## R-3m Bi2Se3(0001) on Imma MgB7(011)
ML-r²SCAN+rVV10 with HSE06 band edges results
valence offset (film less substrate): 0.1 eV

## CrRu11O48 in P1
ML-r²SCAN+rVV10 results
predicted band gap: 1.4 eV

## Ni8Er7TeO23 in P21/c
ML-r²SCAN+U+rVV10 results
remark: without LO-TO splitting
highest zone-center phonon frequency: 661 cm⁻¹

## Zr2Pt3 in P-62m
ML-r²SCAN+rVV10 results
bulk modulus: 195 GPa

## AuPd2Sr2 in Immm
ML-r2SCAN results
formation energy: -0.7 eV per atom

## Sr6CaHf(BO3)6 in R-3, Be on B's site, in the growth that favours it most
ML-r²SCAN with HSE06 band edges results
remark: further charges may be stable
formation energy with Fermi level in mid gap: 0.6 eV

## Ca3Bi2Se6 in R-3m, (11-23) surface
ML-r2SCAN results
ionization potential: 5.1 eV

## junction between In0.5Al0.5As0.5Sb0.5 and Al0.3125Ga0.6875As0.9375P0.0625, (001) orientation, at the in-plane lattice constant of In0.375Ga0.625As
ML-HSE06 + SOC results
remark: this method failed a lab check
hole barrier from the first layer into the second: 0.5 eV